Estimates, from a fitted model

# ML-estimated band gap [eV]; ML-estimated melting point [K]
Ba₀.₉₇Sr₀.₀₃F₂ | 10.5, 1580
lithium dimolybdate | 3.5, 891
MnNi₂Ge₂S₆O | 1.9, 1123
As₄Cd₀.₀₈Cl₆Hg₇.₄₂ | 1.8, 604
Sb₂Te₂.₂₂S₀.₇₈ | 0.43, 867
PrOBS₂ | 3.2, 1367
KYTe₂ | 2.4, 1583
Ce₀.₈₂Sm₀.₁₈O₁.₉ | 3.2, 2683
Tl2CsDyBr6 | 3.4, 836
ScGaBr₆ | 3.4, 628
GdAgO₂ | 3.6, 1987
Na₂NbNi₂O₆ | 2.3, 1644
CuIn₀.₆₅Al₀.₃₅Se₂ | 1.4, 1281
K4Br1.98I0.02O | 2.8, 863
Rb₃Sb₀.₄₇Bi₁.₅₃Cl₉ | 2.8, 868
PbTe₀.₅₅Ga₀.₁₀₅Se₀.₂₄₅S₀.₁ | 0.45, 941
Na6Mg5In3FeF27 | 4.7, 1126